ML-r2SCAN+U shifted to the HSE06 gap predicts that CoSO4 (cobalt sulfate) [Pmn21, no. 31] has a lowest photon energy with direct absorption coefficient α_dir ≥ 10 μm⁻¹ of 5.86 eV.
ML-r2SCAN shifted to the HSE06 gap gives Mg8Sc8In7GaS32 [P1, no. 1] a lowest photon energy with direct absorption coefficient α_dir ≥ 10 μm⁻¹ of 3.61 eV.
ML-r2SCAN+rVV10 shifted to the HSE06 gap predicts that BaZnI3Cl [I41/a, no. 88] has a lowest photon energy with direct absorption coefficient α_dir ≥ 10 μm⁻¹ of 4.95 eV.
ML-r2SCAN+U+rVV10 shifted to the HSE06 gap predicts that InI3 (indium(III) iodide) [P42/mcm, no. 132] has a lowest photon energy with direct absorption coefficient α_dir ≥ 10 μm⁻¹ of 3.11 eV.